LiV4AlSn2 (I4/mcm) | ML-r²SCAN | ΔEf -0.18 eV atom⁻¹
Sr0.5Pb0.5Hf0.75Ge0.25O3/SrHf0.75Sn0.25O3 on YInO3(001) | an ML model of a dielectric-dependent hybrid with spin–orbit coupling (remark: this method failed a lab check) | conduction band step from Sr0.5Pb0.5Hf0.75Ge0.25O3 to SrHf0.75Sn0.25O3 1.22 eV
amorphous Hf63Si14H10C13 at 2.239 g/cm³ | ML-r2SCAN+rVV10 (remark: a learned potential made the glass) | elastic modulus 139 GPa
Ag (Fm-3m), dilute Pt solute | ML-r²SCAN | solution energy relative to the elemental solute -0.01 eV
SrYAlS4 (P2_1/m, No. 11) | ML-r2SCAN+rVV10 | electron effective mass m* 0.62 m₀
GaP0.25As0.75/Al0.5625Ga0.4375As0.6875P0.3125 heterojunction on a (001) GaAs substrate | ML-HSE06 with spin–orbit coupling (remark: this method failed a lab check) | valence band step from Al0.5625Ga0.4375As0.6875P0.3125 to GaAs0.75P0.25 0.35 eV
Pb3CdRu4O14 (R-3m, No. 166) | ML-r²SCAN | ΔEf -1.19 eV atom⁻¹
YPO4(110) with a PrH2(110) overlayer, coincidence cell 2 | ML-r2SCAN+rVV10 with HSE06 band edges (remark: this method failed a lab check; 4f levels left out) | Schottky barrier height for electrons 1.83 eV
Rb2CaCd2S4 (C2/m, No. 12) | ML-r2SCAN+rVV10 | predicted Eg 2.34 eV
Au(110)/SrNb2O6(010) junction | ML-r2SCAN+rVV10 (remark: this method failed a lab check) | interface separation energy 0.79 J/m2
LaV2In (Fm-3m, No. 225) | ML-PBEsol | predicted Eg 0.00 eV
Cr3Ni5Pd6Rh8 (P-1, No. 2) | ML-r²SCAN | shear modulus μ 91 GPa
Cd3SeS2 (Cc), neutral Cd vacancy, Cd-rich | ML-r²SCAN | formation energy E_f 3.97 eV
La0.69Si0.23Ta0.08O1.695 glass | ML-r²SCAN (remark: a learned potential made the glass) | predicted Eg (with band tails) 4.20 eV
CuAlSe2(103)/SrNb2O6(101) junction | ML-r2SCAN+rVV10 (remark: this method failed a lab check) | interface separation energy 0.96 J/m2
Be6AuAl2 (P-1, No. 2) | ML-r²SCAN | predicted Eg 0.00 eV
AgAlTeO (I2_12_12_1, No. 24), neutral missing oxygen atom, O-rich | ML-r²SCAN | formation energy E_f 4.93 eV
K3LaAs2 (P-3m1), (0001) surface, from the bulk band edges | ML-r²SCAN | ionization energy 1.73 eV
In0.8125Ga0.1875P/InP on InAs(110) | ML-HSE06 with spin–orbit coupling (remark: this method failed a lab check) | valence band step from InP to In0.8125Ga0.1875P 0.08 eV
cubic LaAlO3(110)/Cu2O(110) junction | ML-r2SCAN+rVV10 with HSE06 band edges | valence band step from Cu2O to LaAlO3 -2.52 eV
Nb2S9 (P-1, No. 2), nitrogen at the sulfur position | ML-r2SCAN+rVV10 with HSE06 band edges (remark: further charges may be stable) | acceptor ionization energy (0/-) 0.93 eV
Ga0.45In0.27Zn0.15Sn0.13O1.49 glass | ML-r2SCAN+rVV10 (remark: a learned potential made the glass) | mass density 6.00 g/cm³
Ga0.71Hf0.29OxNy glass (N/(N+O) = 0.1) | ML-r2SCAN+rVV10 (remark: a learned potential made the glass) | elastic modulus 125 GPa
amorphous B59Y41 oxide | ML-r2SCAN with HSE06's shift (remark: a learned potential made the glass; this method failed a lab check) | predicted optical band gap (Tauc) 6.49 eV